Machine-learning estimates for materials that may not exist (not calculations)

When Be3CaN4Si [P42/m, No. 84] is calculated with ML-hybrid DFT (HSE06), the predicted E_gap is 4.4 eV.
When F36K9Na4U5 [P21212, No. 18] is calculated with ML-hybrid DFT (HSE06), the predicted E_gap is 2.7 eV.
When La6TiS8 [P63mc] is calculated with ML-hybrid DFT (HSE06), the predicted E_gap is 0.0 eV.
When CuGa3P2Se2 [P-4m2] is calculated with ML-DD-r2SCANH with spin-orbit coupling, the predicted E_gap is 1.5 eV.
We ran ML-hybrid DFT (HSE06) on AlMo4S8 [F-43m, No. 216] and found that its predicted E_gap is 0.9 eV.
When NiO8P2Pb2 [P21/c, No. 14] is calculated with ML-hybrid DFT (HSE06), the predicted E_gap is 5.0 eV.
We ran ML-hybrid DFT (HSE06) on HoO6Rh3 [Imma, No. 74] (remark: 4f levels left out) and found that its predicted E_gap is 2.3 eV.
We ran ML-GW (G₀W₀@r2SCAN) on Cs3Se8Ta2Tl3 [P63, No. 173] and found that its predicted E_gap is 3.7 eV.
We ran ML-hybrid DFT (HSE06) on O12Rh4Zr3 [P-1, No. 2] and found that its predicted E_gap is 2.4 eV.
When O16P4RuTi3 [Pm, No. 6] is calculated with ML-hybrid DFT (HSE06), the predicted E_gap is 1.6 eV.
We ran ML-hybrid DFT (HSE06) on HgGa4As4Se [Cm] and found that its predicted E_gap is 1.0 eV.
We ran ML-hybrid DFT (HSE06) on B5NdNiO10 [P21/c, No. 14] (remark: 4f levels left out) and found that its predicted E_gap is 5.5 eV.
When Ca2MnO6Ta [P21/m, No. 11] is calculated with ML-hybrid DFT (HSE06), the predicted E_gap is 2.4 eV.
We ran an ML model of an optimally tuned hybrid with spin-orbit coupling on Ba2F2Te [I4/mmm, No. 139] and found that its predicted E_gap is 3.9 eV.
We ran ML-hybrid DFT (HSE06) on Ba10Co4Si5 [Fddd, No. 70] and found that its predicted E_gap is 0.0 eV.
When AsBi2Sb7Sc10 [P1, No. 1] is calculated with ML-hybrid DFT (HSE06), the predicted E_gap is 0.0 eV.
When S16V11 [Pm, No. 6] is calculated with ML-hybrid DFT (HSE06), the predicted E_gap is 0.5 eV.
We ran ML-hybrid DFT (HSE06) on Ag2NiTe5Zr [Cmc21, No. 36] and found that its predicted E_gap is 0.0 eV.
We ran ML-HSE06+D3 on Bi4CaTe7 [P-3c1, No. 165] and found that its predicted E_gap is 1.0 eV.
When Li4MoO10Si3 [I4/m, No. 87] is calculated with ML-hybrid DFT (HSE06), the predicted E_gap is 2.4 eV.
We ran ML-hybrid DFT (HSE06) on Al2AsNiO6 [Cc, No. 9] and found that its predicted E_gap is 3.2 eV.
We ran ML-hybrid DFT (HSE06) on F12Mn4Sr [Im-3m, No. 229] and found that its predicted E_gap is 0.0 eV.
We ran ML-hybrid DFT (HSE06) on Ca7GeMn8O48Ta8Y8 [P1, No. 1] and found that its predicted E_gap is 3.5 eV.
We ran ML-hybrid DFT (HSE06) on CaO6Sc4 [C2/m, No. 12] and found that its predicted E_gap is 0.0 eV.
When Ag2Au2CaSe4 [I222, No. 23] is calculated with ML-hybrid DFT (HSE06), the predicted E_gap is 0.0 eV.
We ran ML-hybrid DFT (HSE06) on Li6O7S2 [R-3m, No. 166] and found that its predicted E_gap is 5.1 eV.
We ran ML-hybrid DFT (HSE06) on BiIr2SbTi2 [Pm, No. 6] and found that its predicted E_gap is 1.4 eV.
When Rb2BaCeS4 [Imma] is calculated with ML-G0W0 with spin-orbit coupling, the predicted E_gap is 2.7 eV.
We ran ML-GW (G₀W₀@r2SCAN) on Cs2F10GaRb2 [C2/c, No. 15] and found that its predicted E_gap is 5.1 eV.
When C11H9ClO4 [P21] is calculated with ML-hybrid DFT (HSE06), the predicted E_gap is 4.0 eV.
We ran ML-hybrid DFT (HSE06) on AsCdPZn [P212121, No. 19] and found that its predicted E_gap is 1.1 eV.
When IrLiO2 [P63mc, No. 186] is calculated with ML-hybrid DFT (HSE06), the predicted E_gap is 3.3 eV.